In2MgSr3 in Cmmm, No. 65 by ML-DFT-r2SCAN → unscreened plasma frequency 4.3 eV